Properties predicted by machine learning for known or invented materials

monoclinic Tl3SbAg6 (P2_1/c, monoclinic) was studied in ML-r²SCAN+rVV10, where its shear modulus equals 14.2 GPa. YGa2N3 (Cmc21) was studied in ML-r2SCAN meta-GGA, where its electron effective mass equals 0.30 m_e. TiCr2 deposited on O-terminated diamond(001) was studied in ML-r2SCAN meta-GGA, where its interface energy equals -4.85 J/m². Within ML-r²SCAN+rVV10 with HSE06 band edges, rhombohedral Sr2NBr(10-14) grown on tetragonal InGaP2(112) [zincblende (110)] is found to have a valence offset (film less substrate) of -0.28 eV. Within ML-HSE06 hybrid DFT, monoclinic Ba2CdO4 (P2_1/c, monoclinic) is found to have an electronic permittivity of 3.75. Within ML-HSE06 hybrid DFT, monoclinic BNH (Cm, monoclinic) is found to have a predicted band gap of 5.25 eV. Within ML-r²SCAN and HSE06, LaPdThO6 (P-31c) is found to have a static dielectric constant of 21.9. monoclinic K3GaO3 (C2/m, monoclinic) was studied in ML-HSE06 hybrid DFT, where its predicted band gap equals 4.31 eV. Within ML-r2SCAN meta-GGA, orthorhombic ZrTaN3 (C222_1, orthorhombic) is found to have a shear modulus of 137 GPa. A pair of As_Sn and Sn_As antisite defects in monoclinic As2SnS4 (P2_1/c, monoclinic) (charge: 0) was studied in ML-r²SCAN+rVV10, where its energy to exchange two nearby atoms equals 0.60 eV. The (101) surface of Ga4SiSb2Te (I-42m) (from the bulk band edges) was studied in ML-HSE06 hybrid DFT, where its ionization potential equals 4.87 eV. Within ML-r²SCAN with HSE06 band edges, YGa on ZnO(0001) (remark: this method failed a lab check) is found to have an electron barrier of -0.60 eV. Within ML-r2SCAN meta-GGA, rhombohedral Li9Sc3Fe4Co8Ni24 (11-20) (R3m, rhombohedral) is found to have an adsorption energy of CH3 by r2SCAN of -0.03 eV. orthorhombic Ti5Sn2As2 (Cmce, orthorhombic) was studied in ML-r2SCAN meta-GGA (remark: without LO-TO splitting), where its highest zone-center phonon equals 320 cm-1. orthorhombic SrGa (Cmcm, orthorhombic) was studied in ML-r2SCAN meta-GGA, where its predicted band gap equals 0.00 eV. Sr2Au6ZnFe (Pm-3m) was studied in ML-r2SCAN meta-GGA, where its formation energy equals -0.40 eV/atom.